Surrogate-model predictions

{"formula": "Ni₃C (112̄3)/Li₂PdO₂ (001)", "xc": "estimated r²SCAN+rVV10", "remark": "this method failed a lab check: work of separation", "W_sep [J/m2]": 1.14}
{"formula": "LaLuO₃ (100)/BaZrN₂ (001)", "xc": "estimated r²SCAN+rVV10", "W_sep [J/m2]": 0.78}
{"formula": "Pm-3m Sc3InN(100) on P4/mbm Ta3B2(110)", "xc": "estimated r²SCAN+rVV10", "W_sep [J/m2]": 3.75}
{"formula": "CuPd (110) deposited on NiGe (210) (MnP structure)", "xc": "estimated r²SCAN+rVV10", "remark": "this method has passed no lab check, and failed one on pairs that react", "W_sep [J/m2]": 2.96}
{"formula": "Cu₃Au (111) deposited on TiSi₂ (010) (C54 structure)", "xc": "estimated r²SCAN+rVV10", "remark": "this method has passed no lab check, and failed one on pairs that react", "W_sep [J/m2]": 3.02}
{"formula": "R-3m KTbS2(0001) on I4/mmm Bi2O2Se(112)", "xc": "estimated r²SCAN+rVV10", "W_sep [J/m2]": 0.46}
{"formula": "WB₂ (101̄2)/ScAl₃ (111)", "xc": "estimated r²SCAN+rVV10", "W_sep [J/m2]": 3.24}
{"formula": "V(110) on Li3PO4(010) (lithiophosphate structure)", "xc": "estimated r²SCAN+rVV10", "remark": "this method failed a lab check: a work of adhesion's change between two substrates", "W_sep [J/m2]": 0.97}
{"formula": "TaSi₂ (101̄0)/CuAl₂ (101)", "xc": "estimated r²SCAN+rVV10", "W_sep [J/m2]": 2.95}
{"formula": "V₂C (111)/Mo₅Si₃ (110)", "xc": "estimated r²SCAN+rVV10", "W_sep [J/m2]": 4.41}
{"formula": "CrO₂ (110)/Ta₂Se (001)", "xc": "estimated r²SCAN+rVV10", "W_sep [J/m2]": 0.86}
{"formula": "Nb₂GaC (0001)/trigonal GeO₂ (101̄0)", "xc": "estimated r²SCAN+rVV10", "remark": "this method failed a lab check: work of separation", "W_sep [J/m2]": 3.84}
{"formula": "MoGe₂ (001)/MnF₂ (100)", "xc": "estimated r²SCAN+rVV10", "remark": "this method failed a lab check: work of separation", "W_sep [J/m2]": 0.88}
{"formula": "Li (100)/Cr₅B₃ (001)", "xc": "estimated r²SCAN+rVV10", "W_sep [J/m2]": 2.55}
{"formula": "FeNi₃ (111)/RuAl (110)", "xc": "estimated r²SCAN+rVV10", "W_sep [J/m2]": 4.43}
{"formula": "SrTl (110)/YScO₃ (001)", "xc": "estimated r²SCAN+rVV10", "remark": "this method failed a lab check: work of separation", "W_sep [J/m2]": 1.43}